Rough figures, taken from calculations and perturbed at random

Formula; Symmetry; System; Theory; Result
HfZrO4; Pc; O vacancy beside Ga in place of one Hf atom, an ordered alloy; approximate HSE06; charge-neutral pair binding energy 4.18 eV
β-Ga2O3; -; substitutional lithium on the gallium sublattice next to a Zn_Ga substitution; approximate HSE06; transition level above valence band (-2/-3) 2.41 eV